Estimates for ideal, clean interfaces

ML-estimated r2SCAN+rVV10 gives MoP(10-10)/hexagonal CdSe(10-10) (remark: this method failed a lab check: work of separation) a work of separation of 0.75 J/m².
ML-estimated r2SCAN+rVV10 predicts that Dy2O3(110)/Rb2Te(110) has a work of separation of 0.58 J/m².
ML-estimated r2SCAN+rVV10 gives LaNi2(111)/Cr3C(010) a work of separation of 3.57 J/m².
ML-estimated r2SCAN+rVV10 predicts that I4/mcm Ta5Si3(110) on P63/mmc TaS2(0001) has a work of separation of 2.4 J/m².
ML-estimated r2SCAN+rVV10 gives Pm-3m HoTl(110) on R-3m B6As(10-11) (remark: this method failed a lab check: work of separation) a work of separation of 2.8 J/m².
ML-estimated r2SCAN+rVV10 gives Pnma NiSi(001) on Cmcm NbB(010) a work of separation of 4.21 J/m².
ML-estimated r2SCAN+rVV10 gives the interface between Pb(001) and V-ended V3Si(001) (remark: this method has passed no lab check, and failed one on pairs that react) a work of separation of 2.03 J/m².
ML-estimated r2SCAN+rVV10 gives Ir3Si4(100)/CaZnF4(001) (remark: this method failed a lab check: work of separation) a work of separation of 1.09 J/m².
ML-estimated r2SCAN+rVV10 gives MgH2(100)/KTbS2(10-14) a work of separation of 0.51 J/m².
ML-estimated r2SCAN+rVV10 gives R-3m NaTmS2(10-14) on P4/nmm SrTiN2(001) a work of separation of 1.34 J/m².
ML-estimated r2SCAN+rVV10 gives Si(100)/Sr2In2O5(100) a work of separation of 3.05 J/m².
ML-estimated r2SCAN+rVV10 gives I4/mcm CoSn2(100) on Fm-3m Au(111) a work of separation of 1.79 J/m².
ML-estimated r2SCAN+rVV10 gives Mo2B(211)/CrSb(0001) a work of separation of 3.18 J/m².
ML-estimated r2SCAN+rVV10 predicts that ThGe(100)/Mo3Ga(100) has a work of separation of 2.92 J/m².
ML-estimated r2SCAN+rVV10 gives YB12(110)/LaRh2(110) a work of separation of 3.93 J/m².
ML-estimated r2SCAN+rVV10 predicts that Tb(0001)/WN(0001) has a work of separation of 5.21 J/m².
ML-estimated r2SCAN+rVV10 gives F-43m AlAs(100) on P4/nmm ThOS(001) a work of separation of 1.16 J/m².
ML-estimated r2SCAN+rVV10 predicts that P63/mmc Ti2AlC(0001) on Ibam Ti6Ge5(010) has a work of separation of 4.04 J/m².
ML-estimated r2SCAN+rVV10 predicts that tetragonal YSi2(001)/InS(100) (remark: this method failed a lab check: work of separation) has a work of separation of 0.5 J/m².
ML-estimated r2SCAN+rVV10 gives MgAu(110)/PbI2(0001) (remark: this method failed a lab check: work of separation) a work of separation of 0.28 J/m².
ML-estimated r2SCAN+rVV10 predicts that NaMgF3(010)/TiO2(112) [I41/amd] has a work of separation of 1.14 J/m².
ML-estimated r2SCAN+rVV10 gives the interface between TiN(001) and O-ended PtCoO2(0001) (remark: this method has passed no lab check, and failed one on pairs that react) a work of separation of 3.53 J/m².
ML-estimated r2SCAN+rVV10 gives AuSn(10-11)/LuIr2(110) a work of separation of 3.13 J/m².
ML-estimated r2SCAN+rVV10 predicts that Fm-3m Cu(100) on Fm-3m NaBr(100) (remark: this method failed a lab check: work of separation) has a work of separation of 0.45 J/m².
ML-estimated r2SCAN+rVV10 gives Fm-3m TaC(100) on Pm-3m YbIn(111) a work of separation of 1.81 J/m².
ML-estimated r2SCAN+rVV10 predicts that TaS2(0001)/La2BiO2(103) has a work of separation of 1.21 J/m².
ML-estimated r2SCAN+rVV10 predicts that R-3m RbHoSe2(10-14) on Fm-3m Li2Se(110) has a work of separation of 0.56 J/m².
ML-estimated r2SCAN+rVV10 gives Rh(111)/Hf5Si3(0001) a work of separation of 4.86 J/m².
ML-estimated r2SCAN+rVV10 gives LaGa2(10-12)/TaBO4(110) (remark: this method failed a lab check: work of separation) a work of separation of 1.59 J/m².
ML-estimated r2SCAN+rVV10 gives the interface between V(110) and Mo-ended Mo3Si(001) (remark: this method has passed no lab check, and failed one on pairs that react) a work of separation of 5.16 J/m².
ML-estimated r2SCAN+rVV10 predicts that Sb(0001)/Re(0001) has a work of separation of 1.82 J/m².
ML-estimated r2SCAN+rVV10 gives Ti3InN(100)/Li3NbO4(100) (remark: this method failed a lab check: work of separation) a work of separation of 2.73 J/m².